Output of a DFT surrogate for materials that may not exist

an ML model of a dielectric-dependent hybrid+SOC gives β-AlGaO3/β-Al0.5In0.25Ga1.25O3 on β-AlIn0.5Ga0.5O3(−201) (remark: this method failed a lab check) a conduction band step from β-AlGaO3 to β-Al0.5In0.25Ga1.25O3 of -0.49 eV.

ML-r2SCAN predicts that trigonal CaCu2F9 (P321) (remark: without LO-TO splitting) has a maximum zone-center phonon frequency (no LO-TO splitting) of 606 cm^-1.

ML-r2SCAN predicts that the (301) surface of Rh2Pt3 (I4/mmm) has a workfunction of 5.43 eV.

ML-r2SCAN predicts that trigonal Ca3Ge (P-3m1) has a modulus of elasticity in shear of 16.7 GPa.

ML-HSE06 predicts that Ba3SrNb2O9 (P-3m1) has a high-frequency dielectric constant of 4.06.

ML-r2SCAN+rVV10 gives tetragonal AsSi2Se4(100) (P4/nnc) an IP of 5.65 eV.

ML-r2SCAN predicts that NbPt on an a-HfO2 substrate, with 4.5 O/nm² at the interface (remark: a learned potential made the glass; this method failed a lab check) has an effective work function of 4.43 eV.

ML-r2SCAN gives crystalline W3AlN4 on an a-HfSiO4 substrate (remark: a learned potential made the glass) a work of separation with slabs frozen at the interface geometry of 1.29 J/m^2.

ML-r2SCAN+U gives triclinic Ni2Mn3V(PO4)6 (P1) a me* of 1.70 m_e.

ML-HSE06 predicts that orthorhombic bismuth oxytelluride(100) (Pnnm) (from the bulk band edges) has an IP of 4.45 eV.

ML-HSE06+SOC predicts that the In0.125Al0.75Ga0.125N/Al0.875Ga0.125N heterojunction, coherently strained to (0001)-oriented InN (remark: this method failed a lab check) has a valence band step from Al0.875Ga0.125N to In0.125Al0.75Ga0.125N of 0.07 eV.

ML-r2SCAN, quasi-harmonic to first order gives Al2ZrO5 (Cmcm) a r2SCAN-calculated average linear thermal expansivity at T = 300 K of 6.6 ppm/K.

ML-r2SCAN gives triclinic Co2Mn4O11 (P-1) (remark: without LO-TO splitting) a maximum zone-center phonon frequency (no LO-TO splitting) of 752 cm^-1.

ML-HSE06 gives non-crystalline S-Se-Ge-Si (36 at.% Se, 6 at.% Ge and 3 at.% Si, balance S) (remark: a learned potential made the glass) an estimated band gap Eg excluding band-tail states of 2.79 eV.

ML-r2SCAN+U and HSE06 predicts that Li14Zr2Pt2O13 (P4mm) has a high-frequency dielectric constant of 3.82.

ML-r2SCAN+rVV10 predicts that tetragonal Zn12Cd2Te11Se3 (P-421m) (temperature: 300) has a mean κ_lat at 300 K with no phonon–isotope scattering (r2SCAN phonon BTE) of 6.3 W/(m·K).

ML-r2SCAN gives tetragonal Hf5Al15Ga4Co24(103) (P-42c) a workfunction of 4.43 eV.

ML-r2SCAN+rVV10 predicts that monoclinic RuB26N27 (Cm) has an estimated energy band gap of 1.01 eV.

ML-r2SCAN gives monoclinic Y7Sn3Bi3Rh3 (P21/m) a plasma frequency of 2.05 eV.

ML-r2SCAN gives tetragonal KAuGe2Cl6 (P4/nmm) an ion-clamped dielectric constant (r²SCAN) of 3.51.

ML-r2SCAN predicts that tetragonal Mg3Ag2Zn (P4/mmm) has a modulus of elasticity in shear of 29.8 GPa.

ML-r2SCAN+rVV10 predicts that monoclinic YSiS3 (P21/c) has a mh* of 1.54 m_e.

ML-r2SCAN gives non-crystalline SiTaYON (17.1 at.% Si, 15.7 at.% Ta, 2.1 at.% Y, 41.6 at.% O and 23.4 at.% N) (remark: a learned potential made the glass) a formation energy of -2.20 eV/atom.

ML-r2SCAN with HSE06 band edges gives an oxygen monovacancy in monoclinic HoRh3O6 (C2/m) (at the chemical potential limit most favorable to the defect) (remark: further charges may be stable) a formation energy (EF = Eg/2) of 1.99 eV.

ML-r2SCAN with hybrid band edges predicts that an a-HfTe1.71N0.19/ML WSe2 gate stack (remark: a learned potential made the glass; this method failed a lab check) has a conduction band offset (barrier for electrons) of 0.93 eV.

ML-r2SCAN+rVV10 predicts that Pt2Si3(0001) on TaB2(10-11) (remark: this method failed a lab check) has a work of separation of 2.49 J/m^2.

ML-r2SCAN predicts that Cu2ZrO5 (P-1) has a high-frequency dielectric constant of 10.2.

ML-r2SCAN gives crystalline Nb3La on an a-HfO2 substrate, with 2 O/nm² at the interface (remark: a learned potential made the glass) a work of separation with slabs frozen at the interface geometry of 3.19 J/m^2.

ML-HSE06+SOC predicts that the InSb/In0.875Ga0.125Sb heterojunction, coherently strained to (001)-oriented In0.625Al0.375As (remark: this method failed a lab check) has a conduction band step from InSb to In0.875Ga0.125Sb of 0.02 eV.

an ML model of the study of adsorption in HSE06+D4 (starting from r2SCAN's structures) gives cubic Nb2SnRu(110) (Fm-3m) a H* adsorption energy ΔE_ads (hybrid DFT, HSE06+D4) of -1.01 eV.

ML-HSE06 predicts that YPuO4 (C2/c) has an estimated energy band gap of 2.46 eV.

ML-r2SCAN+rVV10 predicts that a neutral sulfur monovacancy in orthorhombic Zr42NbAs7S16 (Pnnm) (sulfur chemical potential at its upper limit) has an E_form of 4.20 eV.